In place of calculations or measurements, all entries below give a machine-learned model's estimate of what the named method would yield. Some random noise has been added.

The ML-estimated DFT (r2SCAN) dopant segregation energy (best interface site relative to the semiconductor interior, negative if the interface is preferred) for aluminum substituting for Si at the buried interface of LaGe-covered Si(001) (remark: an idealized interface) is about -0.7 eV.
For interstitial sodium held at the S4V cluster in Si (remark: all defects neutral), the interstitial-to-cluster binding energy at the ML-estimated hybrid DFT (HSE06) level of theory is about 2.27 eV.
ML-estimated DFT (r2SCAN) predicts the relaxed separation energy per unit area for Nb(110)/Ti₂N(111) with nitrogen at a dose of 9.3e14 cm^-2 between film and substrate (remark: not checked against measurements) to be 2.83 J m-2.
[ML-estimated r2SCAN+rVV10] The film-substrate work of separation (including relaxation, with the impurity remaining on the surface where it is more stable) for Ag(001) in contact with W-ended WC(0001) across an interface containing fluorine at 0.64 monolayer coverage (remark: this method has passed no lab check, and failed one on pairs that react) is about 0.8 J m-2.
System: the Nb(110)/polar orthorhombic hafnia-type ZrO₂(210) stack with an amount of silicon equivalent to 0.20 ML between the layers (remark: not checked against measurements); functional: ML-estimated DFT (r2SCAN); work of separation (relaxed separated slabs minus the joined interface, per unit area, with the impurity on its preferred side): 1.23 J m-2.
